| Formula | Space group | Case | Theory | Remark | Result |
|---|---|---|---|---|---|
| PaGaAl | F-43m, cubic | (210) face | ML-DFT (r2SCAN) | - | surface energy 1.35 J m⁻² |
| orthorhombic CaMnO₃ (010) covered by SiO₂ (101) (P4₁2₁2) | - | - | ML-r2SCAN+rVV10 with HSE06 band edges | - | VBO (film relative to the substrate) -1.05 eV |
| CuNbS₃ | Pnma, orthorhombic | Cl substituting for S (Cl(S)) | ML-hybrid DFT (HSE06) | further charges may be stable | (+/0) thermodynamic transition level above the valence band edge 0.81 eV |
| AlₓGa₁₋ₓN (x = 0.875)/In₀.₁₂₅Al₀.₂₅Ga₀.₆₂₅N grown on Al₀.₈₁₂₅Ga₀.₁₈₇₅N(0001) | - | - | ML-HSE06 + SOC | this method failed a lab check | CBO (second layer relative to the first layer) -1.31 eV |
| PaHSeBr | R3m, rhombohedral | - | ML-r2SCAN+rVV10 | - | estimated band-gap energy 0.09 eV |
| Sr2LaNbN4 | Pmn21 | - | ML-DFT (r2SCAN) | - | ΔH_f -1.32 eV/atom |
| In₂RhSi₃ | P6₃/mmc, hexagonal | interstitial Si diffusion, path: the easiest | ML-r2SCAN on a learned potential's paths | - | migration energy barrier 0.66 eV |
| P21/m MoTe2(001) on P-4m2 Ga2AsP(100) [zincblende (110)] | - | - | ML-r2SCAN+rVV10 with HSE06 band edges | this method failed a lab check | n-type SBH 1.24 eV |
| film of MgEr on InGaAs₂ (110) | - | - | ML-r2SCAN with HSE06 band edges | this method failed a lab check; 4f levels left out | n-type SBH -0.17 eV |
| CsHoMgO₃ | Cmcm, orthorhombic | Zr substituting for Ho (Zr(Ho)) | ML-r2SCAN+rVV10 with HSE06 band edges | further charges may be stable; 4f levels left out | (+/0) thermodynamic transition level above the valence band edge 4.73 eV |
| Ca12Fe2SnPdRh5 | P21/m | - | ML-DFT (r2SCAN) | - | ΔH_f -0.35 eV/atom |
| amorphous indium-zirconium-tellurium (16 at.% In, 16 at.% Zr and 68 at.% Te) | - | - | ML-DFT (r2SCAN) | a learned potential made the glass | static relative permittivity ε_r 25.1 |
| Nb16Ga4Sn4C7N | P-6m2 | - | ML-DFT (r2SCAN) | - | estimated band-gap energy 0.00 eV |
| La₃BiTe₂ | Cmmm, orthorhombic | - | ML-DFT (r2SCAN) | - | ΔH_f -1.68 eV/atom |
| MoRh5Zn4 | P4/mmm | - | ML-DFT (r2SCAN) | - | estimated band-gap energy 0.00 eV |
| Ba₂Be₃Al₂SiO₁₀ | R3m, rhombohedral | - | ML-DFT (r2SCAN) | - | r2SCAN electronic dielectric constant 2.98 |
| orthorhombic Sc₂Mo₃O₁₂ | - | interstitial H (Hᵢ) | ML-DD-RSH-CAM | further charges may be stable | (+/0) thermodynamic transition level above the valence band edge 5.37 eV |
| Co₃Cd | P6₃/mmc, hexagonal | (10-11) face | ML-DFT (r2SCAN) | - | surface energy 1.45 J m⁻² |
| amorphous Hf95Al5 oxynitride with 18% N | - | - | ML-r2SCAN+rVV10 | a learned potential made the glass | formation energy per atom (E_form) -3.32 eV/atom |
| Ni2RhBi4 | C2/m | (113) surface | ML-DFT (r2SCAN) | - | E_ads(N) from r2SCAN 1.25 eV |
| Pu₂Fe₃W₂N₈ | R3c, rhombohedral | - | ML-DFT (r2SCAN) | - | shear modulus μ 83 GPa |
| Fe₂Co₂BiRhO₈ | R3m, rhombohedral | - | ML-r2SCAN+U | - | bulk modulus B 161 GPa |
| ordered Sn₀.₅Si₀.₅C | I-42d, tetragonal | temperature: 300 | ML-DFT (r2SCAN) | - | average lattice thermal conductivity κ_L at 300 K without isotope scattering (Boltzmann transport equation, r2SCAN) 116 W m⁻¹ K⁻¹ |
| amorphous Si-Y-O (cation ratio Si:Y = 52:48) | - | - | ML-DFT (r2SCAN) | a learned potential made the glass | formation energy per atom (ΔE_f) -3.35 eV/atom |
| Ni8Pt5Pb4S12 | P-42m | - | ML-DFT (r2SCAN) | - | bulk modulus B 101 GPa |
| Na₃LuDy₂(P₂S₆)₃ | P-1, triclinic | - | ML-DFT (r2SCAN) | - | r2SCAN electronic dielectric constant 4.88 |
| RbPu2F8 | Imm2 | - | ML-DFT (r2SCAN) | - | Drude plasma energy ħΩ_p 0.35 eV |
| Gd₅Sc₃O₁₂ | I-43m, cubic | - | ML-DFT (r2SCAN) | - | ΔH_f -3.74 eV/atom |
| orthorhombic BiGaO₃ (010)/rhombohedral ScCl₃ (0001) | - | - | ML-r2SCAN+rVV10 | this method failed a lab check | ideal work of separation 0.15 J m⁻² |
| Gd₂AsO₅ | P4/n, tetragonal | (121) face | ML-DFT (r2SCAN) | - | ionization energy 5.89 eV |
| IrS₂ | P4₂/nmc, tetragonal | - | ML-DFT (r2SCAN) | - | estimated band-gap energy 0.00 eV |
| KGeSe₂ | R-3m, rhombohedral | - | ML-DFT-LDA | - | ΔH_f -0.64 eV/atom |